Properties predicted by machine learning (not simulated directly):

Formula; Space group; System; Functional; Ionization energy [eV]
MgSb2S4; Pnma; (001) surface, from the bulk band edges; ML-HSE06; 6.17
rhombohedral InGaO3; R-3, No. 148; (10-14)-oriented surface, from the bulk band edges; ML-r2SCAN; 7.88
RbMnCl3·2H2O; P-1; (001) surface, from the bulk band edges; ML-r²SCAN+U; 5.85
tetragonal PdS; P42/m, No. 84; (101)-oriented surface, from the bulk band edges; ML-r2SCAN; 5.78